Machine-learning estimates, not calculations

* Si2N2O (Cmc21), W migration by the interstitial mechanism, orthorhombic, charge +3: estimated DFT (r2SCAN) migration barrier 1.12 eV
* cubic BAs, defect pair of tantalum replacing boron and a vacancy on the boron sublattice: ML-predicted hybrid DFT (HSE06) binding energy (positive if they attract) (Ta_B(+1) + v_B(-1) → Ta_B–v_B(0)) 2.07 eV